# Properties predicted by machine learning (not simulated directly)

Compound & Space group & Method & Elastic stiffness constant C$_{11}$ [GPa] \\
\hline
AuBiCa$_3$NaNb & #2 & ML-r2SCAN & 61 \\
CaCoO$_7$Zn$_3$ & #59 & ML-r²SCAN+U & 224 \\
BaPtSrZn & #38 & ML-r2SCAN & 56 \\
BBiCu & #64 & ML-r2SCAN & 132 \\
Y3Co4 & R32 & ML-r2SCAN & 125 \\
NaO$_6$SbSr$_3$ & #167 & ML-r2SCAN & 172 \\
MgPtTi4 & P6/mmm & ML-r2SCAN & 224 \\
AgGe$_3$Ir$_2$Y$_2$ & #8 & ML-r2SCAN & 190 \\
CuF$_5$Zn & #2 & ML-r2SCAN & 92 \\
Ga$_5$Mn$_2$Nb & #139 & ML-r2SCAN & 195 \\
Cu$_3$RuZr$_2$ & #194 & ML-r2SCAN & 242 \\
Al$_5$Co$_4$Pt & #123 & ML-r2SCAN & 291 \\
ordered Ca$_{0.375}$Ba$_{0.625}$Se & #164 & ML-r2SCAN & 74 \\
BiH$_2$Y$_2$ & #139 & ML-r2SCAN & 118 \\
Zr5In3Se & P63/mcm & ML-r2SCAN & 204 \\
Mg$_2$O$_8$Ta$_2$V & #2 & ML-r²SCAN+U & 256 \\
ordered LaGe$_{0.25}$Si$_{0.75}$ & #25 & ML-r2SCAN & 124 \\
Au$_6$Ni$_3$Ti$_2$ & #12 & ML-r2SCAN & 253 \\
Ca3LaMo8 & P3m1 & ML-r2SCAN & 168 \\
BeCu$_3$O$_5$Zn & #71 & ML-r²SCAN+U & 288 \\
strontium lutetium oxide & #227 & ML-r²SCAN+rVV10 & 158 \\
CrFe$_9$Mn$_2$Pt$_{12}$ & #31 & ML-r2SCAN & 306 \\
Ag$_6$Cu$_6$Hf$_4$Ni$_6$Ti$_3$Zr$_5$ & #8 & ML-r2SCAN & 216 \\
Bi$_6$CaO$_{20}$P$_4$ & #2 & ML-r2SCAN & 125 \\
MnNi$_3$O$_7$ & #2 & ML-r2SCAN & 309 \\
AlCu$_5$Ta$_6$ & #65 & ML-r2SCAN & 252 \\
KMgS$_3$Sc & #11 & ML-r2SCAN & 71 \\
GeMn$_3$Sn$_2$ & #191 & ML-r2SCAN & 148 \\
Al$_2$Sc$_{11}$YZn$_8$ & #123 & ML-r2SCAN & 124 \\
SrAg3Co4O12 & Im-3 & ML-r²SCAN+U & 321 \\
Ge$_8$La$_4$Ni$_3$ & #2 & ML-r2SCAN & 160 \\
C$_5$H$_4$BrClLiN & #14 & ML-r²SCAN+rVV10 & 15 \\